Estimated by a model fitted to DFT

Formula; Theory; Work of separation [J/m2]
cubic Cu₃NbSe₄ (110) covered by orthorhombic CaTiO₃ (001); ML-predicted r2SCAN+rVV10; 0.86
hexagonal Zr₃Al₃C₅ (0001) covered by monoclinic NbAs₂ (001); ML-predicted r2SCAN+rVV10; 2.6